crystal	symmetry	method	remark	highest optical phonon frequency at Γ [cm^-1]
C₃H₃AgO₃	P2₁/c	ML-r2SCAN+rVV10	without LO-TO splitting	3282
Gd₇Cu₁₆TaO₃₂	C2	ML-r2SCAN+U	without LO-TO splitting	683
CrRu₃	Pmmn	ML-r²SCAN	without LO-TO splitting	255
Sr4Ca3Al4Ga2Ag2	R-3m	ML-r²SCAN	without LO-TO splitting	295
Cs₂Mg₃Br₈	C2/m	ML-r2SCAN+rVV10	without LO-TO splitting	276
CaZnSe₂	Pmc2₁	ML-r2SCAN+rVV10	without LO-TO splitting	265
ordered VBr₀.₅Cl₁.₅	C2/m	ML-r2SCAN+U	without LO-TO splitting	291
LaRuSbO₆	P312	ML-r²SCAN	without LO-TO splitting	680